These notes report only estimates from a machine-learned model of what the named methods would give, not calculations or measurements. Some random noise has been added.

Checked the ML-predicted r2SCAN interfacial segregation energy for the amorphous Mg0.8Al0.2O1.1/Si(001) interface with a single Al interstitial (remark: an idealized interface; a learned potential made the glass) and got -2.2 eV.
We report the ML-predicted r2SCAN segregation energy per atom (most stable interface position minus a position inside the semiconductor) for the amorphous AlLaO3/Ge(001) interface with a single Nb interstitial (remark: an idealized interface; a learned potential made the glass) as -2.3 eV.
ML-predicted r2SCAN puts the segregation energy per atom (most stable interface position minus a position inside the semiconductor) for the Te-on-Ge substitution at an interface site in the GdSi/Ge(001) stack (remark: an idealized interface) at about -4.1 eV.
The interfacial segregation energy (energy at the preferred interface site, taking the semiconductor interior as zero) for a single Bi atom replacing Si where YGa6 meets SiGe(110) (remark: an idealized interface), according to ML-predicted r2SCAN, is about -0.96 eV.
Entry for the Cr_i defect located at the Si(001)/Cr boundary (remark: an idealized interface): ML-predicted r2SCAN segregation energy (best interface site versus semiconductor bulk, negative values favour pile-up) = -2.2 eV.
For an interface between amorphous Zr0.9Y0.1O1.95 and Si(001) containing one O atom in an interstitial position (remark: an idealized interface; a learned potential made the glass), the ML-predicted r2SCAN interface segregation energy (lowest-energy interface site minus semiconductor bulk site) is about -2.0 eV.
ML-predicted r2SCAN puts the minimum segregation energy (interface minus semiconductor interior, at the most favourable site) for In on the Si sublattice at the interface that Si(001) forms with Ni2Ga3 (relaxed from COD 7221118) (remark: an idealized interface) at -0.82 eV.
The segregation energy (final minus initial energy as the dopant leaves the semiconductor interior for the best interface site) for the Na_i defect sitting between the amorphous Dy0.6Hf0.4O1.7 film and the SiGe3(001) surface (remark: an idealized interface; a learned potential made the glass), according to ML-predicted r2SCAN, is -3.6 eV.
The value we adopt for the ML-predicted r2SCAN segregation energy (dopant energy at the best interface site minus that inside the semiconductor) of Te on a host lattice site at the plane of contact between amorphous ScTaO4 and Si(001) (remark: an idealized interface; a learned potential made the glass) is -2.4 eV.
Density functional theory with ML-predicted r2SCAN puts the interfacial segregation energy (energy at the preferred interface site, taking the semiconductor interior as zero) for a single Cl interstitial at the Y2In/Si(111) interface (remark: an idealized interface) at -4.5 eV.
Note on the Zn_i defect at the SiGe(110) face beneath a layer of Hf5Si3 (remark: an idealized interface): interfacial dopant segregation energy with ML-predicted r2SCAN is -1.7 eV.
Applied to the Na_i defect at the junction of amorphous Sc0.9Hf0.1O1.55 and Si(001) (remark: an idealized interface; a learned potential made the glass), ML-predicted r2SCAN gives the minimum segregation energy (interface minus semiconductor interior, at the most favourable site) as -3.1 eV.
In the ML-predicted r2SCAN description of Mg on a host lattice site at the Si(110) face beneath a layer of Y (hcp) (remark: an idealized interface), the dopant segregation energy (best interface site relative to the semiconductor interior, negative if the interface is preferred) is -1.9 eV.
Method: ML-predicted r2SCAN; property: segregation energy (negative when the best interface site is more stable than a site inside the semiconductor); structure: the RhSi/Si(001) interface with the Cr_i defect (remark: an idealized interface); value: -2.0 eV.
